# Output of a DFT surrogate for real and hypothetical materials (not simulated directly)

monoclinic Nb₃Ge₅(102̄) surface [P2₁/c, #14]
functional: ML-r²SCAN
workfunction: 4.43 eV

tetragonal WSi₂(001)/palmierite-type Ba₃V₂O₈(011̄5) stack
functional: ML-r2SCAN+rVV10
remark: this method failed a lab check
separation work: 1.30 J m⁻²

triclinic Ir₇Ga₃₉Al₃La₇ [P1, #1]
functional: ML-r²SCAN
plasma frequency: 2.35 eV

trigonal Sr₃B₃NbSi₂O₁₄ [P321, #150]
functional: ML-r2SCANh
remark: without LO-TO splitting
highest-frequency Γ mode without LO–TO splitting: 1233 1/cm

cubic GaPt₃(110) surface [Fm3̄m, #225]
functional: ML-r²SCAN
r2SCAN-calculated nitrogen adsorption energy ΔE_N: 0.65 eV

monoclinic GaAgTeS [Cc, #9], Si-on-Ga substitution (Si_Ga)
functional: an ML model of the study of a defect (r2SCAN+rVV10, against HSE06's band edges)
remark: further charges may be stable
defect formation energy at mid-gap under the most favorable growth conditions: 0.69 eV

amorphous Si62Hf38 oxynitride with 6% N
functional: ML-r2SCAN with HSE06's shift
remark: a learned potential made the glass; this method failed a lab check
predicted Tauc bandgap Eg: 5.46 eV

tetragonal Al₇AuLa₂ [P4̄m2, #115]
functional: ML-r²SCAN
plasma frequency: 2.76 eV

Mn2Ba4ScOsO6F6 [I4/mmm]
functional: ML-r2SCAN+rVV10
ΔHf: -3.18 eV atom⁻¹

cubic SnAuPt₆(221) surface [Pm3̄, #200]
functional: ML-r²SCAN
workfunction: 5.15 eV

monolayer MoS2 on PdBi2
functional: ML-r2SCAN+rVV10
unrelaxed work of separation W_sep: 0.37 J m⁻²

tetragonal In₃Al₄Sc(116) surface [I4/mmm, #139]
functional: ML-LDA
surface energy γ: 0.84 J m⁻²